compound & symmetry & case & method & ΔE$_f$ [eV] \\
\hline
intermetallic Co$_2$ZnZr & Fm$\bar{3}$m & neutral $\mathrm{V_{Co}}$ center, Co-rich & ML-r2SCAN & 0.78 \\
Al$_2$Se$_2$O$_9$ & R$\bar{3}$c & neutral $\mathrm{V_{O}}$ center, O-rich & ML-r2SCAN & 1.40 \\
HfSiO$_4$ & P$\bar{1}$ & neutral $\mathrm{V_{Si}}$ center, Si-rich & ML-r2SCAN & 13.40 \\
C$_{12}$H$_{16}$OSi & P2$_1$ & neutral $\mathrm{V_{C}}$ center, C-rich & ML-r2SCAN & 0.24 \\
NbN & P-6m2 & neutral Nb vacancy, Nb-rich & ML-r2SCAN & 4.35 \\
rhombohedral Rb$_3$S$_8$UY$_3$ & R$\bar{3}$m & neutral vacancy on the S sublattice (V$_\text{S}$), sulfur chemical potential at its upper limit & ML-r²SCAN+rVV10 & 4.71 \\
rubidium potassium oxide RbKO & I4/mmm & neutral $\mathrm{V_{Rb}}$ center, Rb-rich & ML-r2SCAN & 1.88 \\
intermetallic Th$_4$OsBi$_3$ & P2/c & neutral $\mathrm{V_{Bi}}$ center, Bi-rich & ML-r²SCAN+rVV10 & 3.20 \\
Sr$_3$CdB$_8$S$_{16}$ & P2 & neutral $\mathrm{V_{B}}$ center, B-rich & ML-r2SCAN & 2.82 \\
PbTiO4 & I41/a & neutral O vacancy, O-rich & ML-HSE06 & 1.39 \\
scandium tin nitride ScSnN$_2$ & P$\bar{3}$m1 & neutral $\mathrm{V_{N}}$ center, N-rich & ML-r2SCAN & 1.14 \\
osmium niobium oxide OsNbO$_4$ & P2$_1$/c & neutral $\mathrm{V_{Nb}}$ center, Nb-rich & ML-r2SCAN & 5.91 \\
ScPTa & P4/nmm & neutral P vacancy, P-rich & ML-r²SCAN+rVV10 & 4.50 \\
radium osmium oxide RaOsO$_3$ & P$\bar{4}$m2 & neutral $\mathrm{V_{O}}$ center, O-rich & ML-PBEsol & 3.53 \\
potassium tin oxide K$_4$SnO$_4$ & P$\bar{1}$ & neutral $\mathrm{V_{K}}$ center, K-rich & ML-r2SCAN & 3.77 \\
Ag$_3$AsSe$_4$ & Pmn2$_1$ & neutral $\mathrm{V_{Ag}}$ center, Ag-rich & ML-r²SCAN+rVV10 & 0.49 \\